Surrogate-model predictions

At the estimated r2SCAN+rVV10 level, a Fe(110)/ZrO2(−111) (baddeleyite type) stack (remark: this method failed a lab check: a work of adhesion's change between two substrates) shows an ideal work of separation of 1.71 J m⁻². According to estimated r2SCAN+rVV10, Ni2Ge(001) [Pnma]/Sr2NBr(0001) [R-3m] (remark: this method failed a lab check: work of separation) has an ideal work of separation of 0.76 J m⁻². According to estimated r2SCAN+rVV10, R-3m LiPb(11-20) on I41/amd Sn(110) has an ideal work of separation of 0.95 J m⁻². According to estimated r2SCAN+rVV10, ZrTe(10-10) [P-6m2]/ErMg(110) [Pm-3m] has an ideal work of separation of 1.66 J m⁻². At the estimated r2SCAN+rVV10 level, RuAl(111) [Pm-3m]/NbPd3(112) [I4/mmm] shows an ideal work of separation of 4.25 J m⁻². At the estimated r2SCAN+rVV10 level, IrSi(010) [Pnma]/NbRu(111) [P4/mmm] shows an ideal work of separation of 4.62 J m⁻². According to estimated r2SCAN+rVV10, P213 CoSi(100) on R-3m NaScO2(10-14) (remark: this method failed a lab check: work of separation) has an ideal work of separation of 1.32 J m⁻². At the estimated r2SCAN+rVV10 level, PdCu3(100) [Pm-3m]/CdCN2(01-12) [R-3m] (remark: this method failed a lab check: work of separation) shows an ideal work of separation of 1.27 J m⁻². According to estimated r2SCAN+rVV10, Fm-3m NdSe(100) on Fd-3m Si(110) (remark: this method failed a lab check: work of separation) has an ideal work of separation of 1.71 J m⁻². According to estimated r2SCAN+rVV10, a Re(0001)/olivine-structured BeAl2O4(100) stack (remark: this method failed a lab check: a work of adhesion's change between two substrates) has an ideal work of separation of 1.62 J m⁻². At the estimated r2SCAN+rVV10 level, WC(10-10) [P-6m2]/BaNbO3(110) [Pm-3m] shows an ideal work of separation of 2.63 J m⁻². According to estimated r2SCAN+rVV10, ErMg(110) [Pm-3m]/NbGa3(001) [I4/mmm] has an ideal work of separation of 2.86 J m⁻².